- Y<sub>8</sub>N<sub>3</sub>OS<sub>4</sub> (No. 166): ML-r2SCAN meta-GGA intensity reflection coefficient at 650 nm 62.7 %
- CuBe<sub>2</sub>InSe<sub>4</sub> (No. 121): ML-r2SCAN meta-GGA spacing of the two lowest CBs 0.49 eV